formula	symmetry	functional	remark	result
TaNi2Ga deposited on Ge(111)	-	ML-r²SCAN	-	interface energy 0.65 J m⁻²
Ca(111) on top of SiO2(001) (α-cristobalite structure)	-	ML-r2SCAN+rVV10	this method failed a lab check	interfacial work of separation 2.65 J m⁻²
ZrNi3 deposited on Ga2AsP(001)	-	ML-r2SCAN with HSE06 band edges	this method failed a lab check	Schottky barrier height for electrons 0.95 eV
CaGaSe2(Se2)	Cm	ML-r2SCAN+rVV10	-	bulk modulus 29.6 GPa
Ca2Mn2O2SSe	No. 8	ML-r²SCAN	-	mh* 3.06 m0
KNOSi	No. 64	ML-HSE	-	ε∞ 2.94
amorphous SiO2/HfO2 with an oxide layer of 50% Ca and 50% V	-	ML-r²SCAN	a learned potential made the glass; this method failed a lab check; the HfO2 is largely crystalline	threshold voltage shift -0.462 V
amorphous Ta54Zr21Se13Y12 oxide	-	ML-r2SCAN with HSE06's shift	a learned potential made the glass; this method failed a lab check	estimated Tauc gap 4.65 eV